Estimated by a model fitted to DFT

- orthorhombic PtO<sub>2</sub>(100)/orthorhombic PbBr<sub>2</sub>(001): estimated r2SCAN+rVV10 interface separation energy 0.75 J/m^2
- cubic YMg(110)/orthorhombic Bi<sub>2</sub>GeO<sub>5</sub>(100): estimated r2SCAN+rVV10 (remark: this method failed a lab check: work of separation) interface separation energy 3.88 J/m^2
- Ga(010)–SiC(110) (zinc blende structure) interface: estimated r2SCAN+rVV10 (remark: this method failed its lab check) work of interfacial separation per unit area 2.57 J/m^2
- tetragonal BaNb<sub>4</sub>O<sub>6</sub>(001)/orthorhombic PdSe<sub>2</sub>(001): estimated r2SCAN+rVV10 (remark: this method failed a lab check: work of separation) interface separation energy 1.06 J/m^2
- trigonal SrMg<sub>2</sub>As<sub>2</sub>(10-11)/rhombohedral Sr<sub>2</sub>NI(0001): estimated r2SCAN+rVV10 interface separation energy 0.22 J/m^2
- Pnnm RuSb2(010) on P-3m1 Mg3Nb6O11(01-12): estimated r2SCAN+rVV10 interface separation energy 1.41 J/m^2
- Pm-3n Nb3Au(111) on R-3m KLaO2(0001): estimated r2SCAN+rVV10 (remark: this method failed a lab check: work of separation) interface separation energy 0.5 J/m^2
- tetragonal MgF<sub>2</sub>(100)/orthorhombic KAuO<sub>2</sub>(011): estimated r2SCAN+rVV10 interface separation energy 0.7 J/m^2
- P-31c Ti3O(0001) on Fm-3m SrCl2(111): estimated r2SCAN+rVV10 (remark: this method failed a lab check: work of separation) interface separation energy 1.17 J/m^2
- tetragonal CuAl<sub>2</sub>(110)/orthorhombic TlAgTe(001): estimated r2SCAN+rVV10 (remark: this method failed a lab check: work of separation) interface separation energy 1.24 J/m^2
- Fm-3m LaSe(100) on I-42d SiO2(001): estimated r2SCAN+rVV10 (remark: this method failed a lab check: work of separation) interface separation energy 1.83 J/m^2
- Fd-3m MgCu2(110) on Pm-3n W(110): estimated r2SCAN+rVV10 interface separation energy 4.64 J/m^2